Neural-network predictions for known or invented materials (not simulated directly):

| Formula | Symmetry | System | Functional | Remark | Result |
|---|---|---|---|---|---|
| Ca$_5$Er$_2$Al$_2$ZrO$_{13}$ | P6$_3$/mmc | (11$\bar{2}$2) face, from the bulk band edges | ML-DFT-r2SCAN | 4f levels left out | ionization energy 4.96 eV |
| crystalline HfW deposited on a-HfO$_2$, with 2 O/nm² at the interface | - | - | ML-DFT-r2SCAN | a learned potential made the glass; this method failed a lab check | effective work function 3.72 eV |
| cubic Au(111) on top of rhombohedral KBrO$_3$(11$\bar{2}$0), fit 2 | - | - | ML-r2SCAN+rVV10 with HSE06 band edges | this method failed a lab check | electron barrier 1.95 eV |
| K$_2$UGeTe$_4$ | P2/m | - | ML-r2SCAN and r2SCAN+rVV10 | - | electronic permittivity 8.2 |
| HfTaFe$_2$Si$_4$ | Imm2 | - | ML-DFT-r2SCAN | - | plasma frequency 2.06 eV |
| Ir | Fm$\bar{3}$m | dilute-limit Sn incorporation | ML-DFT-r2SCAN | - | heat of solution from its element 0.57 eV |
| amorphous Ta$_{61}$Zr$_{30}$C$_9$ alloy | - | - | ML-DFT-r2SCAN | a learned potential made the glass | formation energy 0.05 eV/atom |
| CuTa deposited on a-SiO$_2$ | - | - | ML-DFT-r2SCAN | a learned potential made the glass; this method failed a lab check | effective work function 4.06 eV |
| Ti$_3$Os$_3$SiP$_2$ | P$\bar{6}$2m | - | ML-DFT-HSE06 | - | estimated band gap 0.00 eV |
| Zr$_6$CoMg$_2$ | P2/m | - | ML-DFT-r2SCAN | - | shear modulus 36.1 GPa |
| Ra$_3$ZnTiMoO$_9$ | P6$_3$mc | - | ML-DFT-HSE06 | - | static dielectric constant 24.1 |
| BeTe(110) covered by Zr$_5$Ge$_3$ | - | - | ML-r2SCAN with HSE06 band edges | this method failed a lab check | electron barrier 1.41 eV |
| amorphous Fe43Ti27Si11S19 | - | - | ML-r2SCAN+rVV10 | a learned potential made the glass | formation energy -0.47 eV/atom |
| a-Ta$_{84}$H$_{16}$ (2.171 g/cc) | - | - | ML-r2SCAN+rVV10 | a learned potential made the glass | formation energy 0.21 eV/atom |
| Zr$_5$TiVMoN$_{10}$ | R$\bar{3}$m | - | ML-DFT-r2SCAN | - | phonon-limited resistivity at 300 K 112 μΩ cm |
| ZrNi4Al2 | P21/m | - | ML-DFT-r2SCAN | - | phonon-limited resistivity at 300 K 28.4 μΩ cm |
| CeSeS | R3m | (11-20) surface | ML-r2SCAN+rVV10 | - | ionization energy 5.37 eV |
| cubic AlP(110) grown on monoclinic ScTaO$_4$(010) | - | - | ML-r2SCAN+rVV10 with HSE06 band edges | - | valence offset (film less substrate) 3.28 eV |
| Hf(0001)/CaTiO$_3$(001) (orthorhombic perovskite type) interface | - | - | ML-r2SCAN+rVV10 | this method failed a lab check | work of separation 2.50 J/m² |
| Td-WTe$_2$ contact to GeS monolayer | - | - | ML-r2SCAN+rVV10 | - | unrelaxed work of separation 0.30 J/m² |
| Pr$_4$Ti$_3$SnO$_{14}$ | R$\bar{3}$m | (10$\bar{1}$7) face | ML-DFT-r2SCAN | - | surface energy 1.20 J/m2 |
| P | Cmce | dilute-limit Sn incorporation | ML-r2SCAN+rVV10 | - | heat of solution from its element 0.92 eV |
| amorphous 68.2HfO$_2$–17.6Al$_2$O$_3$–14.1TiO$_2$ (mol%) | - | - | ML-DFT-r2SCAN | a learned potential made the glass | static dielectric constant 17.0 |
| O$_8$P$_2$F$_4$ | P2$_1$2$_1$2$_1$ | (010) face | ML-r2SCAN+rVV10 | - | ionization energy 9.14 eV |